compound & symmetry & system & method & remark & result \\
\hline
SrZr0.5Hf0.5O3/AgNbO3 on Sr0.5Ca0.5ZrO3(001) & - & - & an ML model of a dielectric-dependent hybrid+SOC & this method failed a lab check & hole barrier from the first layer into the second -1.31 eV \\
C$_{7}$H$_{5}$F$_{2}$NO$_{2}$ & #19 & - & ML-hybrid DFT (HSE06) & - & estimated band gap 4.60 eV \\
magnesium tantalum oxide (Mg$_{2}$Ta$_{2}$O$_{7}$) & #14 & (010) surface plane & ML-r2SCAN+rVV10 & - & ionization energy 7.08 eV \\
Sr2LaFe14O19 & R-3m & (10-14) surface & ML-DFT-PBEsol & - & work function 3.56 eV \\
Co-Rh-Pt compound Co$_{2}$RhPt$_{9}$ & #123 & - & ML-DFT (r2SCAN) & - & energy of formation -0.08 eV/atom \\
calcium actinium zirconium telluride (CaAc$_{2}$ZrTe$_{6}$) & #14 & fluorine at the tellurium position (F$_\text{Te}$) & ML-hybrid DFT (HSE06) & further charges may be stable & transition level above valence band (+1/0) 1.12 eV \\
In0.3125Ga0.6875As0.375P0.625/AlAs0.875P0.125 on AlP(001) & - & - & ML-HSE06+SOC & this method failed a lab check & hole barrier from the first layer into the second 0.41 eV \\
Na$_{8}$As$_{2}$Te & #71 & - & ML-r2SCAN+rVV10 & - & hole mass 0.97 m_e \\
magnesium manganese sulfide (MgMnS$_{2}$) & #160 & Mn_Mg–Mg_Mn double antisite, charge: 0 & ML-DFT (r2SCAN) & - & energy to exchange two nearby atoms 0.23 eV \\
lanthanum indium sulfide (La$_{3}$InS$_{6}$) & #18 & - & ML-hybrid DFT (HSE06) & - & electronic permittivity 6.67 \\
Li2CuCrTe4 & I-42m & (112) surface & ML-DFT (r2SCAN) & - & surface energy 0.27 J/m2 \\
hafnium titanium nitride (Hf$_{2}$TiN$_{4}$) & #122 & neutral nitrogen monovacancy (V$_\text{N}$), at the N-rich extreme & ML-DFT (r2SCAN) & - & defect formation energy 2.39 eV \\
Cu$_{3}$Au (111)/strontium hafnate (001) (orthorhombic perovskite structure) & - & - & ML-r2SCAN+rVV10 with HSE06 band edges & - & electron barrier 2.31 eV \\
hafnium nitride (HfN) & #225 & - & ML-DFT (r2SCAN) & - & mean linear thermal expansion at 300 K 6.7 ppm/K \\
YTaC & Pnma & - & ML-DFT (r2SCAN) & - & plasma frequency 2.68 eV \\
NbV2Zn3Mo3Rh3 & P-62m & - & ML-DFT (r2SCAN) & - & energy of formation -0.22 eV/atom \\
bilayer VTe2Br2 & - & - & ML-r2SCAN+rVV10 & this method failed a lab check & work of separation 0.240 J/m² \\
NaSiB6 & Imma & - & ML-hybrid DFT (HSE06) & - & estimated band gap 2.69 eV \\
Cr(110) on BP(110) (zinc blende structure) & - & - & ML-r2SCAN+rVV10 with HSE06 band edges & - & electron barrier 1.21 eV \\
Pd-Na-Hg-Sn compound PdNaHgSn & #11 & (10$\bar{1}$) surface plane & ML-r2SCAN+rVV10 & - & surface energy 0.64 J/m2 \\
LaRu2Ga2 & I4/mmm & - & ML-DFT (r2SCAN) & - & plasma frequency 3.71 eV \\
Mg3AsSb & C2/c & - & ML-DFT (r2SCAN) & - & hole mass 0.54 m_e \\
Tl$_{2}$AgSc$_{3}$Si$_{3}$O$_{12}$ & #9 & - & ML-DD-RSH-CAM with spin-orbit coupling & - & estimated band gap 5.33 eV \\
GaAgCs2F6 & #225 & - & ML-DFT (r2SCAN) & - & mean electron mass 0.48 m_e \\